1. (110)-oriented Co3 Nb3 O18 Sn1 Zr2 surface (space group P-1), from the bulk band edges: ML-DFT-r2SCAN ionisation energy 7.1 eV